Surrogate-model predictions

Within ML-estimated r2SCAN+rVV10, WC (10-10) grown on PdTe (10-10) is found to have an interface separation energy of 1.54 J m⁻². Within ML-estimated r2SCAN+rVV10, Nb (110) in contact with NbC (001) (remark: this method has passed no lab check, and failed one on pairs that react) is found to have a work of interfacial separation per unit area of 3.65 J m⁻².